Estimates, from a fitted model

ML-estimated forbidden gap [eV]:
BBr6Cs2K is 4.7
BiHOSe is 1.3
InP0.72Sb0.28 is 0.8
BaP0.9Sb0.1S3 is 3.6
Ga2Fe0.8Co0.2Se4 is 1.7
Zn0.99Mn0.01OP0.02 is 3.4
AgErO3 is 1.9
Bi3Hg3In2Rb3Se12 is 1.5
SnH5I2.2CN2Br0.8 (#38) is 1.7
Cs6Pd2Se16Sn3Zn3 is 1.6
Ba2O2S3Sb2 is 2.4
Ti0.99C0.01O2 is 3.2
FeAs0.94Sb0.06Se is 0.27
Fe9TeC3H8N8 is 1.6
As4BaMn3O14 is 3.3
AsCu2KS3 is 2.1
Zn0.17Hg0.83S is 1.2
K3La3S20Si7 is 3.5
P0.96As0.04 is 0.51
AgGe2SbSe6 is 1.5
Ti0.6Mo0.4Zn2TeO7 is 3.5
Li0.97Na0.03Si2N3 is 6.3
BaMn3O12S2Te is 4.0
Cu1.85Ag0.15MgSnSe4 is 1.2
Cs2VCuSe4 is 1.4
K2PtAu0.9I5.1 is 1.3
Ge3HLi2N3O3 is 4.6
BrCeSe is 2.3
BrHgPd is 1.6
ErTaN0.08O3.92 is 4.7
CdO9Rb2Si3 is 5.6
Br2NSe4 is 1.8